Estimates for ideal, clean interfaces

Pm-3m PdCu3(111)/P-3m1 Ta2C(0001) interface; ML-r²SCAN+rVV10; ideal work of separation 4.6 J/m²
I4/mmm TaNi2(110)/Cmcm BaPd(111) interface; ML-r²SCAN+rVV10; ideal work of separation 2.3 J/m²
R3m MoS2(0001)/Pm-3m RbGeI3(100) interface; ML-r²SCAN+rVV10; ideal work of separation 0.2 J/m²
P42/mnm Ti2N(110) on R-3m RbTmS2(0001); ML-r²SCAN+rVV10 (remark: this method failed a lab check: work of separation); ideal work of separation 1.2 J/m²
Fm-3m TmN(100)/P4/nmm AcOCl(001) interface; ML-r²SCAN+rVV10; ideal work of separation 0.4 J/m²
Fm-3m PmPo(100)/P-6m2 NbN(10-12) interface; ML-r²SCAN+rVV10; ideal work of separation 2.3 J/m²
Pnma Ir2Si(001) on Cmcm Pd3Te2(110); ML-r²SCAN+rVV10; ideal work of separation 2.4 J/m²
C2/m Ni3Sn4(001)/P63/mmc La(0001) interface; ML-r²SCAN+rVV10; ideal work of separation 2.5 J/m²
Pm-3m ThTe(110)/R-3m NaHoS2(10-14) interface; ML-r²SCAN+rVV10 (remark: this method failed a lab check: work of separation); ideal work of separation 1.1 J/m²
Pm-3m Ni3Ge(100)/Pm-3m ScPt(110) interface; ML-r²SCAN+rVV10; ideal work of separation 3.9 J/m²
R-3m KBiS2(10-14) on P42/mnm MgH2(101); ML-r²SCAN+rVV10; ideal work of separation 0.6 J/m²
Pnnm CrB4(001)/Pm-3m TiIr3(110) interface; ML-r²SCAN+rVV10; ideal work of separation 4.6 J/m²
Fm-3m PbS(100)/F-43m VFeSb(110) interface; ML-r²SCAN+rVV10; ideal work of separation 1.6 J/m²
P42/mnm RuO2(101)/P42/mnm CrO2(101) interface; ML-r²SCAN+rVV10; ideal work of separation 3.9 J/m²
R3m NiS(11-20)/P-6m2 ZrTe(10-10) interface; ML-r²SCAN+rVV10; ideal work of separation 0.4 J/m²
Pm-3m ScAl3(110) on I41/amd Mo2N(001); ML-r²SCAN+rVV10; ideal work of separation 3.3 J/m²
P4/mmm FePt(101) on Pm-3m Na3OCl(110); ML-r²SCAN+rVV10 (remark: this method failed a lab check: work of separation); ideal work of separation 0.6 J/m²
Fm-3m Pd(111)/Pm-3m PrCd(100) interface; ML-r²SCAN+rVV10; ideal work of separation 4.2 J/m²
Ba(110) on GeO2(101) (rutile structure); ML-r²SCAN+rVV10 (remark: this method failed a lab check: a work of adhesion's change between two substrates); ideal work of separation 2.7 J/m²
I-42d CuGaSe2(101)/Cmcm TlI(010) interface; ML-r²SCAN+rVV10; ideal work of separation 0.3 J/m²
P63/m Ti3Se4(11-20)/R-3m MoB2(10-11) interface; ML-r²SCAN+rVV10; ideal work of separation 2.1 J/m²
Fm-3m Pb(110) on Fm-3m NaBr(100); ML-r²SCAN+rVV10 (remark: this method failed a lab check: work of separation); ideal work of separation 0.3 J/m²
Pm-3m YbIn(110)/F-43m ScNiBi(100) interface; ML-r²SCAN+rVV10 (remark: this method failed a lab check: work of separation); ideal work of separation 1.9 J/m²
I4/mcm Ta2Si(211) on P-6m2 WN(0001); ML-r²SCAN+rVV10; ideal work of separation 5.9 J/m²
Fm-3m KBr(110)/F-43m AlP(110) interface; ML-r²SCAN+rVV10; ideal work of separation 0.4 J/m²
Pm-3m ZrRh3(111)/P6/mmm NdGa2(0001) interface; ML-r²SCAN+rVV10; ideal work of separation 3.6 J/m²
Fm-3m TiC(100)/Im-3m W(100) interface; ML-r²SCAN+rVV10; ideal work of separation 6.3 J/m²
Fm-3m SnTe(111) on C2/c ZrMo2O8(20-1); ML-r²SCAN+rVV10; ideal work of separation 0.4 J/m²
P63/mmc PtSb(10-10)/Pnnm CrB4(100) interface; ML-r²SCAN+rVV10; ideal work of separation 2.9 J/m²
Zn(0001)/Nb2O5(111) (B-type pentoxide type); ML-r²SCAN+rVV10 (remark: this method failed a lab check: a work of adhesion's change between two substrates); ideal work of separation 0.5 J/m²
P-62m Pd2Si(11-21)/Pnna BiNbO4(010) interface; ML-r²SCAN+rVV10 (remark: this method failed a lab check: work of separation); ideal work of separation 0.9 J/m²
P63/mmc CaIn2P2(10-12)/I4/mmm Sr3Ti2O7(001) interface; ML-r²SCAN+rVV10; ideal work of separation 1 J/m²